Estimates from a network trained on simulations for real and hypothetical materials (not first-principles results)

compound  theory  remark  band offset CBM(second layer) − CBM(first layer) [eV]
Al<sub>0.8125</sub>Ga<sub>0.1875</sub>As<sub>0.1875</sub>Sb<sub>0.8125</sub>/In<sub>0.625</sub>Al<sub>0.1875</sub>Ga<sub>0.1875</sub>As<sub>0.75</sub>Sb<sub>0.25</sub> heterojunction on a (001) InAs substrate  ML-HSE06 with spin–orbit coupling  this method failed a lab check  -0.98
In<sub>0.625</sub>Al<sub>0.375</sub>As/In<sub>0.375</sub>Ga<sub>0.625</sub>P heterojunction on a (001) In<sub>0.5</sub>Al<sub>0.5</sub>As substrate  ML-HSE06 with spin–orbit coupling  this method failed a lab check  0.17
Si<sub>0.25</sub>Ge<sub>0.75</sub>/Si<sub>0.96875</sub>Ge<sub>0.03125</sub> heterojunction on a (001) Si<sub>0.03125</sub>Ge<sub>0.96875</sub> substrate  ML-HSE06 with spin–orbit coupling  this method failed a lab check  -0.68
Hg<sub>0.375</sub>Cd<sub>0.0625</sub>Mg<sub>0.5625</sub>S/In<sub>0.375</sub>Ga<sub>0.625</sub>As heterojunction on a (001) InP substrate  ML-HSE06 with spin–orbit coupling  this method failed a lab check  -0.18
GaSb/Al0.625Ga0.375P on GaP(001)  ML-HSE06 with spin–orbit coupling  this method failed a lab check  0.09
In<sub>0.5625</sub>Ga<sub>0.4375</sub>P/In<sub>0.25</sub>Al<sub>0.75</sub>As heterojunction on a (001) In<sub>0.5</sub>Al<sub>0.5</sub>As substrate  ML-HSE06 with spin–orbit coupling  this method failed a lab check  0.35
GaN/In0.0625Al0.875Ga0.0625N on Al0.5Ga0.5N(0001)  ML-HSE06 with spin–orbit coupling  this method failed a lab check  0.89
In<sub>0.375</sub>Ga<sub>0.625</sub>P/AlAs heterojunction on a (110) Ge substrate  ML-HSE06 with spin–orbit coupling  this method failed a lab check  -0.09
In<sub>0.375</sub>Ga<sub>0.625</sub>As<sub>0.5</sub>Sb<sub>0.5</sub>/In<sub>0.9375</sub>Al<sub>0.0625</sub>As heterojunction on a (001) In<sub>0.25</sub>Ga<sub>0.75</sub>Sb substrate  ML-HSE06 with spin–orbit coupling  this method failed a lab check  -0.23
Si<sub>0.9375</sub>Ge<sub>0.03125</sub>Sn<sub>0.03125</sub>/Si<sub>0.15625</sub>Ge<sub>0.84375</sub> heterojunction on a (001) Si<sub>0.5</sub>Ge<sub>0.5</sub> substrate  ML-HSE06 with spin–orbit coupling  this method failed a lab check  0.53
Hg<sub>0.5</sub>Cd<sub>0.5</sub>S<sub>0.625</sub>Se<sub>0.3125</sub>Te<sub>0.0625</sub>/CdSe heterojunction on a (001) InP substrate  ML-HSE06 with spin–orbit coupling  this method failed a lab check  0.51
Hg<sub>0.3125</sub>Cd<sub>0.6875</sub>Te/InSb heterojunction on a (001) MgTe substrate  ML-HSE06 with spin–orbit coupling  this method failed a lab check  -0.07
InAs/In<sub>0.5</sub>Ga<sub>0.5</sub>Sb heterojunction on a (001) In<sub>0.5</sub>Al<sub>0.5</sub>As substrate  ML-HSE06 with spin–orbit coupling  this method failed a lab check  0.78
In0.5625Ga0.4375As/Al0.5Ga0.5As0.5625Sb0.4375 on In0.375Al0.625As(001)  ML-HSE06 with spin–orbit coupling  this method failed a lab check  0.97
AlAs<sub>0.0625</sub>P<sub>0.9375</sub>/Al<sub>0.3125</sub>Ga<sub>0.6875</sub>As<sub>0.625</sub>P<sub>0.375</sub> heterojunction on a (001) In<sub>0.1875</sub>Al<sub>0.8125</sub>P substrate  ML-HSE06 with spin–orbit coupling  this method failed a lab check  0.56
GaAs/Al0.25Ga0.75As0.1875P0.5625Sb0.25 on In0.5Al0.5As(001)  ML-HSE06 with spin–orbit coupling  this method failed a lab check  0.38